Properties predicted by machine learning (not simulated directly)

Ga₇Au₂La₃ (R3̄m)
functional: ML-DFT (r2SCAN)
shear modulus: 42.3 GPa

V₆SrBa₂Si₃O₂₄ (C2/m)
functional: ML-DFT (r2SCAN)
shear modulus: 36.4 GPa

Sn₂GaInS₅ (Cmc2₁)
functional: ML-DFT (r2SCAN)
shear modulus: 16.6 GPa

Ni(TaO)₂(PO₄)₂·4H₂O (I4/m)
functional: ML-r²SCAN+U
shear modulus: 34.5 GPa

Sn₄Ga₂InCdY₈ (P2₁)
functional: ML-r²SCAN+rVV10
shear modulus: 38.2 GPa

Co₆Pt₄Ba (P6̄m2)
functional: ML-DFT (r2SCAN)
shear modulus: 55 GPa

Cr7(PO4)6 (P-1)
functional: ML-r²SCAN+U+rVV10
shear modulus: 61 GPa

Pt₅Mg₃B (P6̄2m)
functional: ML-DFT (r2SCAN)
shear modulus: 53 GPa

GaNi₂Ge₂ (P3̄m1)
functional: ML-DFT (r2SCAN)
shear modulus: 50 GPa

GaCr₆ScGe₅ (Pm)
functional: ML-DFT (r2SCAN)
shear modulus: 73 GPa

BiZr₄AsP₂ (P6̄m2)
functional: ML-DFT (r2SCAN)
shear modulus: 73 GPa

CaSc2Zn3InPd5 (Pm)
functional: ML-DFT (r2SCAN)
shear modulus: 28.0 GPa